Estimates for ideal, clean interfaces

| Formula | Method | Remark | W_sep [J/m2] |
|---|---|---|---|
| Pm-3m NbO(100) on I-42d CdSiAs2(110) | estimated r2SCAN+rVV10 | this method failed a lab check: work of separation | 2.13 |
| Pnma BaCu2Se2(100) on R-3m KNdS2(0001) | estimated r2SCAN+rVV10 | - | 0.86 |
| I4/m Hf5Te4(110) on Fd-3m Si(110) | estimated r2SCAN+rVV10 | this method failed a lab check: work of separation | 1.39 |
| CuAl(11-2) with a Pd₁₆S₇(110) overlayer | estimated r2SCAN+rVV10 | - | 3.28 |